Calculated results with some random noise added

Calculations on a substitutional carbon impurity at the oxygen site (CO) in m-hafnia with approximate HSE06 yield a (+3/+1) CTL above the VBM of 2.82 eV.